Machine-learning estimates for possibly hypothetical materials (not first-principles results):

| compound | method | remark | electron barrier [eV] |
|---|---|---|---|
| tetragonal CoPt(001) deposited on tetragonal Ca4As2O(001) | ML-r2SCAN+rVV10 with HSE06 band edges | this method failed a lab check | 0.4 |
| fcc Ni(110) deposited on cubic C(111), fit 4 | ML-r2SCAN+rVV10 with HSE06 band edges | this method failed a lab check | 4.3 |
| P6/mmm HfB2(10-11) on C2/m CuNbO3(110) | ML-r2SCAN+rVV10 with HSE06 band edges | this method failed a lab check | 0.5 |
| Fm-3m Ni(111) on R-3c LaAlO3(0001), fit 3 | ML-r2SCAN+rVV10 with HSE06 band edges | this method failed a lab check | 1.5 |
| tetragonal Ta3B2(100) deposited on perovskite LaRhO3(110) | ML-r2SCAN+rVV10 with HSE06 band edges | this method failed a lab check | 0.7 |
| cubic Nb3Sn(100) deposited on rhombohedral SrNiF6(10-10) | ML-r2SCAN+rVV10 with HSE06 band edges | this method failed a lab check | 0.5 |
| P-3m1 Ag2F(01-11) on Fddd RuGa2(001), fit 2 | ML-r2SCAN+rVV10 with HSE06 band edges | this method failed a lab check | 0.8 |
| Pbam Ru5Si3(010) on P212121 BaGeO3(001) | ML-r2SCAN+rVV10 with HSE06 band edges | this method failed a lab check | 0.9 |
| trigonal ZrTe2(0001) deposited on α-GaGeTe(0001) | ML-r2SCAN+rVV10 with HSE06 band edges | this method failed a lab check | 0.9 |
| CsCl-type YbIn(100) deposited on tetragonal Ba4Sb2O(001) | ML-r2SCAN+rVV10 with HSE06 band edges | this method failed a lab check | 0.0 |
| hexagonal Yb3Si5(10-10) deposited on cubic BAs(111)B | ML-r2SCAN+rVV10 with HSE06 band edges | this method failed a lab check | 1.4 |
| cubic LaPb3(111) deposited on α-Bi2Ti4O11(100) | ML-r2SCAN+rVV10 with HSE06 band edges | this method failed a lab check | 0.4 |
| tetragonal MoO2(101) deposited on tetragonal CdZnTe2(100) [zincblende (110)] | ML-r2SCAN+rVV10 with HSE06 band edges | this method failed a lab check | 0.6 |
| tetragonal YSi2(001) deposited on tetragonal KInTe2(100) | ML-r2SCAN+rVV10 with HSE06 band edges | this method failed a lab check | 0.3 |
| Pnma SrNbO3(100) on P-3m1 Pr2O2S(0001) | ML-r2SCAN+rVV10 with HSE06 band edges | this method failed a lab check; 4f levels left out | 0.5 |
| rock-salt NdTe(100) deposited on cubic MgS(100) | ML-r2SCAN+rVV10 with HSE06 band edges | this method failed a lab check; 4f levels left out | 0.7 |
| hexagonal Co(0001) deposited on rhombohedral RbTmS2(0001) | ML-r2SCAN+rVV10 with HSE06 band edges | this method failed a lab check; 4f levels left out | 3.0 |
| tetragonal Zr2Si(101) deposited on cubic SrTiO3(110), fit 4 | ML-r2SCAN+rVV10 with HSE06 band edges | this method failed a lab check | 0.1 |
| cubic PtAl(111) deposited on orthorhombic SiSe2(010) | ML-r2SCAN+rVV10 with HSE06 band edges | this method failed a lab check | 0.6 |
| cubic RuAl(111) deposited on perovskite NdScO3(001) | ML-r2SCAN+rVV10 with HSE06 band edges | this method failed a lab check; 4f levels left out | 3.0 |
| CsCl-type SmRh(100) deposited on cubic Lu2O3(110) | ML-r2SCAN+rVV10 with HSE06 band edges | this method failed a lab check; 4f levels left out | 1.8 |
| P63/mmc Tc(0001) on P-3m1 Mg3Sb2(0001) | ML-r2SCAN+rVV10 with HSE06 band edges | this method failed a lab check | -0.3 |
| Fm-3m HfN(100) on R-3m CuFeO2(01-12) | ML-r2SCAN+rVV10 with HSE06 band edges | this method failed a lab check | 0.8 |
| rhombohedral MoB2(10-11) deposited on rhombohedral CaPtF6(11-20), fit 2 | ML-r2SCAN+rVV10 with HSE06 band edges | this method failed a lab check | 1.3 |
| cubic LaMg2(111) deposited on hexagonal CuAlO2(10-10), fit 3 | ML-r2SCAN+rVV10 with HSE06 band edges | this method failed a lab check | 1.1 |
| β-WP2(111) deposited on enargite Cu3AsS4(010) | ML-r2SCAN+rVV10 with HSE06 band edges | this method failed a lab check | 0.4 |
| tetragonal ZrSiSe(001) deposited on PbFCl-type BaHCl(001) | ML-r2SCAN+rVV10 with HSE06 band edges | this method failed a lab check | 2.9 |
| cubic Sc3InN(111) deposited on cubic SrO(100) | ML-r2SCAN+rVV10 with HSE06 band edges | this method failed a lab check | 0.7 |
| bcc Na(100) deposited on monoclinic As2Te3(001) | ML-r2SCAN+rVV10 with HSE06 band edges | this method failed a lab check | -0.1 |
| cubic HoTe(100) deposited on orthorhombic CsPbBr3(010), fit 2 | ML-r2SCAN+rVV10 with HSE06 band edges | this method failed a lab check; 4f levels left out | -0.1 |
| cubic YMg(100) deposited on TiO2(101) (I4_1/amd), fit 2 | ML-r2SCAN+rVV10 with HSE06 band edges | this method failed a lab check | 0.0 |
| cubic NiAl(110) deposited on orthorhombic LaAsTe(001) | ML-r2SCAN+rVV10 with HSE06 band edges | this method failed a lab check | 0.1 |